Estimates from a network trained on simulations for materials that may not exist.

ML-r²SCAN+rVV10 predicts that a V_{Ge} (q = 0) center in Rb2Ge2Se5 in P1, triclinic (Ge-rich conditions) has a defect formation energy of 1.72 eV.